# Learned estimates of DFT results for real and hypothetical materials (not calculations)

At the ML-r²SCAN+rVV10 level, P-3m1 TiS2(0001) on P3121 GeO2(01-11), fit 2 (remark: this method failed a lab check) shows a work of separation W_sep of 0.39 J m-2. At the ML-r²SCAN+rVV10 level, rhombohedral RbHoS2(0001) on hexagonal GaS(0001) (remark: this method failed a lab check) shows a work of separation W_sep of 0.19 J m-2.